Estimated by a model fitted to DFT

I4/mmm Pt2Si(112) on I41md TaP(001) by ML-predicted r2SCAN+rVV10 => work of separation 4.31 J/m²
film of tetragonal Hf2Ge (101) on tetragonal Nb3Si (100) by ML-predicted r2SCAN+rVV10 => work of separation 3.43 J/m²